Q: What does ML-r2SCAN give for Ca₆AgZn₅ [Cmmm, #65]?
A: The Drude plasma frequency is 5.26 eV.

Task: estimate the ML-r2SCAN+rVV10 result for Ca₂SnBi₆ [C2/m, #12].
Answer: Drude plasma frequency 3.82 eV

Q: What does ML-r2SCAN+rVV10 give for Ag3BiTe4 [Pmn21]?
A: The Drude plasma frequency is 1.99 eV.

Q: What does ML-r2SCAN give for Nb₃IrN [Cmcm, #63]?
A: The Drude plasma frequency is 3.46 eV.

Task: estimate the ML-r2SCAN result for B2 TiRe.
Answer: Drude plasma frequency 8.06 eV

Task: estimate the ML-r2SCAN result for Cu₄Sn₆Te₂Se₃O₅ [Cmmm, #65].
Answer: Drude plasma frequency 1.87 eV

Task: estimate the ML-r2SCAN result for Mg₂ZrPt₅ [I4/mmm, #139].
Answer: Drude plasma frequency 3.85 eV

Task: estimate the ML-r2SCAN result for Y5Rh [P4/mmm].
Answer: Drude plasma frequency 2.51 eV

Task: estimate the ML-r2SCAN result for Yb₈Rh₂Sn [C2/m, #12].
Answer: Drude plasma frequency 1.52 eV

Task: estimate the ML-r2SCAN+rVV10 result for BaSr₃Ir [P2₁, #4].
Answer: Drude plasma frequency 1.75 eV

Task: estimate the ML-r2SCAN result for Sc5Ge2Bi2 [Cmce].
Answer: Drude plasma frequency 1.55 eV

Task: estimate the ML-r2SCAN result for ZrCu₂Al₄ [P2₁/m, #11].
Answer: Drude plasma frequency 3.27 eV